Machine-learning estimates, not calculations

- rutile SnO2, V_Sn-Cu_i complex: ML-predicted HSE06 (remark: shallow levels aren't counted) transition level above valence band (-1/-2) 2.43 eV
- α-Al2O3, Cl_O-Se_O pair: estimated HSE06 (remark: shallow levels aren't counted) transition level above valence band (+4/+3) 0.05 eV
- HfO2 (Pca21), interstitial F atom with a single As atom replacing Hf as its nearest neighbour: ML-HSE06 (remark: shallow levels aren't counted) (+1/0) level measured from the valence band maximum 0.99 eV
- 4H-SiC (P63mc), Al on Si's site next to Sb on C's site: ML-estimated HSE06 (remark: shallow levels aren't counted) ε(+2/+1) − E_V 0.18 eV
- wurtzite GaN (P63mc), complex of Al substituting for Ga and Nb in place of one Ga atom: ML-predicted HSE06 (remark: shallow levels aren't counted) +1/0 ionization level above the VBM 2.69 eV
- monoclinic ZrO2 (P21/c), P on the Zr sublattice adjacent to one La atom in place of a host Zr atom: surrogate HSE06 (remark: shallow levels aren't counted) transition level above valence band (+3/+2) 0.17 eV
- rutile TiO2, Na_Ti substitution next to interstitial fluorine: ML-estimated HSE06 (remark: shallow levels aren't counted) transition level above valence band (-2/-4) 1.14 eV
- c-Si, substitutional C atom complexed with an interstitial vanadium atom: ML-predicted HSE06 (remark: shallow levels aren't counted) (+2/+1) defect level above the top of the valence band 0.32 eV
- α-quartz SiO2, P on the Si sublattice adjacent to substitutional Li on the Si site: ML-HSE06 (remark: shallow levels aren't counted) position of the +1/0 level above the VBM 1.4 eV
- β-Ga2O3, substitutional Cu on the Ga site immediately neighbouring one Li atom in place of a host Ga atom: estimated HSE06 (remark: shallow levels aren't counted) -1/-2 charge-state transition energy above the VBM 1.9 eV
- HfZrO4 (Pc), nearest-neighbour pair of the Si_Zr substitutional defect and substitutional N on the O site, an ordered alloy: estimated HSE06 (remark: shallow levels aren't counted) energy of the +4/+3 transition above the valence band top 1.51 eV
- wurtzite AlN, nearest-neighbor pair of Si replacing a N atom and a S_N substitution: ML-HSE06 (remark: shallow levels aren't counted) thermodynamic +1/0 level above the valence band 2.18 eV